- Ag3BiNa9O16Pt3 [R3m], neutral Va(O) defect, O-rich: ML-r2SCAN meta-GGA formation energy E_f 0.8 eV
- Cu2MgO4 [I41/a], neutral Va(O) defect, O-rich: ML-r2SCAN meta-GGA formation energy E_f 1.7 eV
- GeSiTe3 [P-31m], neutral Va(Te) defect, Te-rich: ML-r2SCAN+D4 formation energy E_f 1.2 eV
- Cu3Te2 [Cmcm], neutral Va(Cu) defect, Cu-rich: ML-r2SCAN meta-GGA formation energy E_f -0.1 eV
- Bi2O11Sn4 [C2/m], neutral Va(O) defect, O-rich: ML-r2SCAN meta-GGA formation energy E_f 3.7 eV
- Ir3MnO14Pb4 [R-3m], neutral Va(Pb) defect, Pb-rich: ML-r2SCAN meta-GGA formation energy E_f 3.4 eV
- AlGaInN3 [P61], neutral Va(N) defect, N-rich: ML-r2SCAN meta-GGA formation energy E_f 2.9 eV
- AuGe6InO16Ti3 [P2/c], neutral Va(O) defect, O-rich: ML-r2SCAN meta-GGA formation energy E_f 3.5 eV